Machine-learning estimates, not calculations

crystal  theory  remark  ideal work of separation [J/m2]
I-4 Cu2ZnSnS4 (100)/P-31m SrSb2O6 (10-12) interface  estimated r2SCAN+rVV10  -  0.87
Fm-3m La (111)/Immm Nb3B4 (001) interface  estimated r2SCAN+rVV10  -  3.12
I-42d MgGeAs2 (001)/P4/nmm PrOCl (001) interface  estimated r2SCAN+rVV10  -  0.47
P-6m2 TaN(10-10) on Fm-3m BaSe(100)  estimated r2SCAN+rVV10  this method failed a lab check: work of separation  0.67
F-43m InSb (110)/I4/mcm AgAuF4 (110) interface  estimated r2SCAN+rVV10  -  0.95
Fd-3m Si (110)/Fm-3m BaF2 (110) interface  estimated r2SCAN+rVV10  -  0.45
P-6m2 WC (11-20)/R-3c AlF3 (10-14) interface  estimated r2SCAN+rVV10  this method failed a lab check: work of separation  1.42
R-3m Ti5Al2C3 (0001)/Imma Zn2SnO4 (101) [spinel (111)] interface  estimated r2SCAN+rVV10  this method failed a lab check: work of separation  3.12